compound  symmetry  method  bare plasma frequency ω$_{pl}$ [eV]
Zr$_4$InN$_2$ (zirconium indium nitride)  No. 63  ML-r2SCAN meta-GGA  3.14
intermetallic Sr$_3$In$_4$Al$_2$  No. 8  ML-r2SCAN meta-GGA  2.65